1. lead hafnate/LaSc0.75Lu0.25O3, pseudomorphic on LaScO3(001): an ML model of a dielectric-dependent hybrid with spin–orbit coupling (remark: this method failed a lab check) valence band offset (PbHfO3 relative to LaSc0.75Lu0.25O3) 0.5 eV
2. Cl5Gd2 (space group P2_1/m, No. 11): ML-r2SCAN+rVV10 hole mass 7 m0
3. Ga2O4Sr(010) (space group Pbcn, No. 60): ML-r2SCAN valence band maximum below the vacuum level 5.3 eV
4. IrO8Pd3 (space group P6_3mc, No. 186): ML-HSE06 predicted bandgap 1.2 eV
5. AlCr3FeLi3O12 (space group R3c, No. 161): ML-r2SCAN+U εs 15
6. Co2IrNi9(103) (space group P4/mmm, No. 123): ML-r2SCAN γ_surf 2.3 J m-2
7. Hf2TiAg3Pd3 (space group P63/mmc): ML-r2SCAN predicted bandgap 0.0 eV
8. Ag4Cu2FeGe3Ni2S12 (space group P-1, No. 2), temperature: 300: ML-r2SCAN mean κ_lat at room temperature with no phonon–isotope scattering (r2SCAN phonon BTE) 0.8 W/m·K
9. Al3Ge4HfTa2 (space group Cmc2_1, No. 36): ML-r2SCAN G-modulus 85 GPa
10. AuCaCu8In2SrTi2 (space group P4/nmm, No. 129): ML-r2SCAN predicted bandgap 0.0 eV
11. Mo3Ga on amorphous Al2O3: ML-r2SCAN (remark: a learned potential made the glass) unrelaxed work of separation 1.2 J m-2
12. YSc3Se4 (space group Pm-3n), neutral Se vacancy, Se-rich: ML-r2SCAN E_form 3.8 eV
13. Ba2ClP(0001) (space group R-3m, No. 166), from the bulk band edges: ML-r2SCAN+rVV10 valence band maximum below the vacuum level 4.2 eV
14. Cu6GaGe6Ti2 (space group P4/mbm, No. 127): ML-r2SCAN predicted bandgap 0.0 eV
15. La-doped Pd at 700 K: ML-r2SCAN free energy of grain boundary segregation -0.9 eV
16. In(101) on MgF2(101) (rutile structure): ML-r2SCAN+rVV10 (remark: this method failed a lab check) ideal work of separation (W_sep) 0.3 J m-2